Estimated by a model fitted to DFT

Formula, Theory, Remark, W_sep [J m⁻²]
cubic CoGa(110)/cubic Si(110), ML-r2SCAN+rVV10, this method failed a lab check: work of separation, 2.75
cubic ZrMo2(100)/orthorhombic NaAlF4(010), ML-r2SCAN+rVV10, this method failed a lab check: work of separation, 0.61
orthorhombic Hf3AlN(001)/monoclinic ZrTe3(001), ML-r2SCAN+rVV10, -, 1.78
Fdd2 PdF4(010) on Fm-3m NiO(100), ML-r2SCAN+rVV10, -, 1.89
rhombohedral Sb(0001)/tetragonal Ba4Sb2O(001), ML-r2SCAN+rVV10, this method failed a lab check: work of separation, 0.47
hcp Os(0001)/rhombohedral MgPdF6(0001), ML-r2SCAN+rVV10, this method failed a lab check: work of separation, 3.54
tetragonal TiAl3(112)/L12 ScRh3(110), ML-r2SCAN+rVV10, -, 4.62
F-43m AgI(100) on Pm-3m BaZrO3(100), ML-r2SCAN+rVV10, -, 0.56
P63/mmc SrAgP(0001) on R-3m Sr2NBr(0001), ML-r2SCAN+rVV10, -, 0.46
fcc Cu(100)/cubic ScN(100), ML-r2SCAN+rVV10, this method failed a lab check: work of separation, 1.59
trigonal Sb2Te(0001)/tetragonal WSi2(001), ML-r2SCAN+rVV10, -, 1
Sc(0001) on WO3(−101) (monoclinic tungsten trioxide structure), ML-r2SCAN+rVV10, this method failed a lab check: a work of adhesion's change between two substrates, 2.71
cubic Cu3TaS4(100)/orthorhombic Rb2S3(010), ML-r2SCAN+rVV10, -, 0.94
I4/mcm Mo2B(001) on Pm-3m Ni3Si(100), ML-r2SCAN+rVV10, -, 6.27
R-3m Ca2PI(0001) on R-3m TlBiS2(01-12), ML-r2SCAN+rVV10, -, 0.84
monoclinic TiO(20-1)/tetragonal Ni3P(110), ML-r2SCAN+rVV10, -, 3.05